Estimated by a model fitted to DFT

ML-r²SCAN+rVV10 predicts that RuAl(110) on top of BaO-terminated BaTiO3(001) (cubic perovskite structure) (remark: this method failed a lab check: a work of adhesion's change between two substrates) has a work of separation of 0.75 J/m².
ML-r²SCAN+rVV10 predicts that TiW(100) [Fd-3m] [bcc (100)]/SrNiF6(11-20) [R-3m] (remark: this method failed a lab check: work of separation) has a work of separation of 5.24 J/m².
ML-r²SCAN+rVV10 predicts that Fm-3m Li2Te(111) on F-43m ZnSe(100) has a work of separation of 0.61 J/m².
ML-r²SCAN+rVV10 predicts that Fm-3m HfN(100) on I4/mmm TiGa3(112) has a work of separation of 2.02 J/m².
ML-r²SCAN+rVV10 gives I4/mmm La2O2Te(103) on Pm-3m RbHgF3(110) a work of separation of 1.35 J/m².
ML-r²SCAN+rVV10 predicts that TaNi3(010) [Pmmn]/Na2PtO2(011) [Immm] (remark: this method failed a lab check: work of separation) has a work of separation of 1.21 J/m².
ML-r²SCAN+rVV10 gives CaAg(001) [Cmcm]/Co(100) [Fm-3m] a work of separation of 2.29 J/m².
ML-r²SCAN+rVV10 gives P6/mmm TaB2(10-11) on P-62m TaN(10-10) a work of separation of 3.19 J/m².
ML-r²SCAN+rVV10 predicts that P63/mmc Tl(10-11) on I4/mmm In(001) has a work of separation of 0.89 J/m².
ML-r²SCAN+rVV10 predicts that RbTmO2(0001) [R-3m]/GaN(110) [F-43m] has a work of separation of 0.47 J/m².
ML-r²SCAN+rVV10 gives Al(110) [Fm-3m]/Ni2B(110) [I4/mcm] a work of separation of 4.19 J/m².
ML-r²SCAN+rVV10 predicts that Fm-3m SrS(100) on P-3m1 CaMg2N2(0001) has a work of separation of 0.56 J/m².
ML-r²SCAN+rVV10 predicts that CoPt(001) [P4/mmm]/ZnGeP2(100) [I-42d] (remark: this method failed a lab check: work of separation) has a work of separation of 2.95 J/m².
ML-r²SCAN+rVV10 predicts that LaGa2(0001) [P6/mmm]/CaUO4(01-12) [R-3m] (remark: this method failed a lab check: work of separation) has a work of separation of 2.56 J/m².
ML-r²SCAN+rVV10 gives YbIn(110) [Pm-3m]/GaN(110) [F-43m] (remark: this method failed a lab check: work of separation) a work of separation of 1.78 J/m².
ML-r²SCAN+rVV10 predicts that Pt2Si3(0001) [P6_3/mmc]/BiNbO4(110) [Pnna] (remark: this method failed a lab check: work of separation) has a work of separation of 1.6 J/m².